Machine-learning estimates, not calculations

* hafnium(IV) oxide (HfO2) (P21/c), migration of the Fe_Hf–V_Hf pair, monoclinic, triply negative: estimated r²SCAN migration barrier 3.03 eV